Machine-learning estimates, not calculations

gallium nitride, complex formed by the sodium interstitial and the vanadium interstitial / ML-estimated HSE06 / complex binding energy for neutral pair from neutral constituents (> 0 is attractive) 0.45 eV
GaP, Co atom at an interstitial site in charge state +3, zinc-blende / surrogate r2SCAN / rate-limiting migration barrier 1.22 eV
β-Ga2O3, complex of one O atom in an interstitial position and a single C atom replacing O at nearest-neighbour separation / ML-HSE06 (remark: shallow levels aren't counted) / thermodynamic +4/+2 level above the valence band 1.8 eV
Ge [Fd-3m], Cu_Ge + V_Ge complex, q = -1, diamond-cubic / estimated HSE06 / migration barrier 1 eV
hexagonal BN, Cd_B substitutional defect immediately neighbouring one Mg atom in place of a host B atom / surrogate HSE06 / binding energy (positive if they attract) (Cd_B(0) + Mg_B(+1) → Cd_B–Mg_B(+1)) 1.46 eV
HfZrO4 [Pc], interstitial H adjacent to K on the Zr sublattice, an ordered alloy / surrogate HSE06 / pair binding energy for a Fermi level at mid-gap 0.87 eV
wurtzite AlN, Sn at a site normally held by Al adjacent to Na at a site normally held by Al / ML-predicted HSE06 (remark: shallow levels aren't counted) / transition level above valence band (+1/0) 0.79 eV
diamond cubic Si [Fd-3m], Pd on the Si site paired with a K atom at an interstitial site / ML-HSE06 (remark: shallow levels aren't counted) / transition level for +1/0 relative to the VBM 0.54 eV
anatase (TiO2), one Mo atom in place of a host Ti atom in the first coordination shell of B substituting for Ti / ML-predicted HSE06 (remark: shallow levels aren't counted) / transition level below conduction band (+1/0) 0.57 eV
monoclinic HfO2, single Fe interstitial directly beside Ca on the Hf sublattice / ML-HSE06 / association energy for Ca_Hf(-2) + Fe_i(+2) → Ca_Hf–Fe_i(0) 1.5 eV
SiC [F-43m], Hf migration by the vacancy mechanism, 3C, on Si's site, paired with a vacancy of Si, charge -2 / ML-r2SCAN / long-range migration barrier 3.91 eV
zinc-blende GaAs, As_Ga-K_i pair / ML-predicted HSE06 / pair binding energy at total charge +3 -0.63 eV
bixbyite Y2O3, niobium in place of one yttrium atom paired with a missing oxygen atom / ML-predicted HSE06 / binding energy of the pair in charge state +1 0.56 eV
sinoite (Si2N2O), vacancy on the Si site beside Re replacing a Si atom / estimated HSE06 (remark: shallow levels aren't counted) / location of ε(-3/-4) above the valence band edge 5.63 eV
MgO, 0 state of Te atom at an interstitial site, rock-salt / estimated r2SCAN / diffusion barrier 0.99 eV
bixbyite In2O3 [Ia-3], Ca_In substitution next to a Hf atom occupying an In site / surrogate HSE06 / complex binding energy with E_F at the host's own trapped hole's level 0.01 eV